Surrogate-model predictions

ZnS(100) [F4̄3m] with a W(110) [Im3̄m] overlayer by estimated r2SCAN+rVV10 (remark: this method failed a lab check: work of separation) -> W_sep 2.44 J m-2
film of Pt(001) on Ti-terminated 211 MAX-structured Ti₂AlN(0001) by estimated r2SCAN+rVV10 (remark: this method has passed no lab check, and failed one on pairs that react) -> W_sep 6.66 J m-2
C2/m NbAs2(001) on Fm-3m Ir(111) by estimated r2SCAN+rVV10 -> W_sep 4.29 J m-2
MgBr₂(0001) [P3̄m1] with an YF₃(101) [Pnma] overlayer by estimated r2SCAN+rVV10 -> W_sep 0.18 J m-2